Surrogate-model predictions

* cubic LaRu2(111)/tetragonal Co2B(110) junction: ML-estimated r²SCAN+rVV10 work of separation 3.7 J m-2
* Pnma Pt2Ge3(001) on Pmmn TaNi3(001): ML-estimated r²SCAN+rVV10 work of separation 3.4 J m-2
* Im-3m Nb(110) on R-3c Al2O3(01-12): ML-estimated r²SCAN+rVV10 (remark: this method failed a lab check: work of separation) work of separation 1.9 J m-2
* hexagonal TiSe(10-10)/cubic AuZn(110) junction: ML-estimated r²SCAN+rVV10 work of separation 1 J m-2
* orthorhombic IrSi(011)/monoclinic HfSe3(001) junction: ML-estimated r²SCAN+rVV10 (remark: this method failed a lab check: work of separation) work of separation 0.8 J m-2
* P4/mmm CoPt(100) on Pm-3m TmMg(100): ML-estimated r²SCAN+rVV10 work of separation 4.8 J m-2
* P63/mcm Zr5Al3C(0001) on Pmmn RuB2(100): ML-estimated r²SCAN+rVV10 work of separation 3.9 J m-2
* CuPd(110)/RuO2(110): ML-estimated r²SCAN+rVV10 (remark: this method has passed no lab check, and failed one on pairs that react) work of separation 1.8 J m-2
* CoAl(110)/Ca-terminated CaZrO3(010): ML-estimated r²SCAN+rVV10 (remark: this method failed a lab check: a work of adhesion's change between two substrates) work of separation 1 J m-2
* RuAl(110)/PdSi(111): ML-estimated r²SCAN+rVV10 (remark: this method has passed no lab check, and failed one on pairs that react) work of separation 3.6 J m-2
* hexagonal NdGa2(0001)/monoclinic Pt3Si(11-1) junction: ML-estimated r²SCAN+rVV10 work of separation 3.7 J m-2
* P21/c Ca3WO6(010) on Fm-3m CeO2(110): ML-estimated r²SCAN+rVV10 work of separation 1.4 J m-2
* trigonal Cs2PtC2(11-20)/orthorhombic SrCO3(101) junction: ML-estimated r²SCAN+rVV10 work of separation 0.6 J m-2
* tetragonal NbRu(101)/tetragonal Bi2O2Te(103) junction: ML-estimated r²SCAN+rVV10 (remark: this method failed a lab check: work of separation) work of separation 2.5 J m-2
* Cmcm Hf3AlN(001) on I41/amd LuPO4(110): ML-estimated r²SCAN+rVV10 (remark: this method failed a lab check: work of separation) work of separation 1.1 J m-2
* Fm-3m ThN(111) on Pm-3m Ti3AlN(111): ML-estimated r²SCAN+rVV10 work of separation 3.3 J m-2
* C49 HfGe2(010)/cubic MgAu(100) junction: ML-estimated r²SCAN+rVV10 work of separation 2.3 J m-2
* cubic SrHg(100)/hexagonal MoSe2(0001) junction: ML-estimated r²SCAN+rVV10 (remark: this method failed a lab check: work of separation) work of separation 1.2 J m-2
* hexagonal Hf5Al3N(0001)/trigonal Sc2C(0001) junction: ML-estimated r²SCAN+rVV10 work of separation 2.8 J m-2
* Pm-3m CsPbF3(110) on Fm-3m CaS(100): ML-estimated r²SCAN+rVV10 work of separation 0.7 J m-2
* Ni(001) on MoB2(10−14) (rhombohedral MoB2 structure): ML-estimated r²SCAN+rVV10 (remark: this method has passed no lab check, and failed one on pairs that react) work of separation 4.3 J m-2
* rhombohedral RbLuO2(0001)/hexagonal CdSe(10-10) junction: ML-estimated r²SCAN+rVV10 work of separation 0.3 J m-2
* Fd-3m YPt2(110) on Fm-3m HgPo(110): ML-estimated r²SCAN+rVV10 work of separation 2.1 J m-2
* tetragonal NbP(101)/tetragonal Nb5Ge3(101) junction: ML-estimated r²SCAN+rVV10 work of separation 3.8 J m-2
* hexagonal NbAu2(10-10)/rhombohedral RbHoSe2(10-14) junction: ML-estimated r²SCAN+rVV10 (remark: this method failed a lab check: work of separation) work of separation 1.8 J m-2
* hexagonal Y5Ge3(0001)/cubic SrCl2(111) junction: ML-estimated r²SCAN+rVV10 (remark: this method failed a lab check: work of separation) work of separation 0.8 J m-2
* cubic RuAl(100)/NaCl-type HoS(100) junction: ML-estimated r²SCAN+rVV10 work of separation 3 J m-2
* tetragonal Pt2Si(101)/cubic C(110) junction: ML-estimated r²SCAN+rVV10 (remark: this method failed a lab check: work of separation) work of separation 3.6 J m-2
* t-ZrO2(001)/cubic BaF2(111) junction: ML-estimated r²SCAN+rVV10 work of separation 1.3 J m-2
* cubic YB12(110)/orthorhombic Cu3Ge(100) junction: ML-estimated r²SCAN+rVV10 work of separation 2.7 J m-2
* Cu(001) on SiO2(001) (α-cristobalite structure): ML-estimated r²SCAN+rVV10 (remark: this method failed a lab check: a work of adhesion's change between two substrates) work of separation 1.6 J m-2
* Pm-3m Ni3Si(110) on P-31m Li2ZrF6(10-10): ML-estimated r²SCAN+rVV10 (remark: this method failed a lab check: work of separation) work of separation 0.6 J m-2